These calculated values have been blurred a little, so none is exact

| Crystal | Symmetry | System | Functional | Remark | Result |
|---|---|---|---|---|---|
| hexagonal La2O3 | P-3m1 | Zr on La's site next to interstitial O | approximate HSE06 | - | E_b for (Zr_La–O_i)^{1+} from Zr_La^{1+} + O_i^{0} (isolated defects minus complex) 0.07 eV |
| diamond cubic Si | Fd-3m | Au_Si–Ga_Si | approximate HSE06 | - | E_b for (Au_Si–Ga_Si)^{1-} from Au_Si^{0} + Ga_Si^{1-} (isolated defects minus complex) 0.78 eV |
| monoclinic HfO2 | P21/c | Sn on Hf's site next to interstitial O | approximate HSE06 | - | E_b for neutral defects (isolated defects minus complex) 0.08 eV |
| 4H-SiC | P6_3mc | B_Si center | approximate HSE06 | - | acceptor level (1−/0) above E_v 0.17 eV |
| zinc-blende InP | - | Se_P–H_i | approximate HSE06 | - | E_b for (Se_P–H_i)^{2+} from Se_P^{1+} + H_i^{1+} (isolated defects minus complex) -0.84 eV |
| monoclinic ZrO2 | - | La_Zr–Si_Zr | approximate HSE06 | - | E_b for neutral defects (isolated defects minus complex) 0.83 eV |
| Mg1 O1 | Fm-3m | migration of the Sb interstitial, rock-salt, 1- charge state | approximate r²SCAN | - | 3D migration energy barrier E_m 0.56 eV |
| O3 Sc2 | Ia-3 | migration of the Ti interstitial, bixbyite, 4+ charge state | approximate r²SCAN | r2SCAN's barrier changed by -0.44 eV from the smaller supercell to the larger, so it may not be converged in the cell's size; In r2SCAN a form with the displaced host atom further from the guest, or the host further rearranged, lies up to 0.1 eV below the lowest compact form | 3D migration energy barrier E_m 1.37 eV |